Approximate values from a learned model for possibly hypothetical materials (not simulated directly)

formula  symmetry  system  functional  remark  result
amorphous Se<sub>62</sub>Sb<sub>20</sub>B<sub>13</sub>Ga<sub>5</sub>  -  -  ML-r²SCAN  a learned potential made the glass  static dielectric constant ε<sub>0</sub> 16.4
trigonal MgCa<sub>2</sub>O<sub>3</sub>  No. 164  Co interstitial  an ML model of the study of a defect (r2SCAN, against HSE06's band edges)  further charges may be stable  mid-gap defect formation energy in the most favourable chemical-potential limit 4.03 eV